Estimated by a model fitted to DFT

hexagonal ruthenium(0001)/double perovskite tricalcium tungstate (001) interface
functional: ML-estimated r2SCAN+rVV10
remark: this method failed a lab check: work of separation
interfacial work of separation: 1.42 J/m2

hexagonal niobium nitride (10-10)/tetragonal TiGa3(001) interface
functional: ML-estimated r2SCAN+rVV10
interfacial work of separation: 2.79 J/m2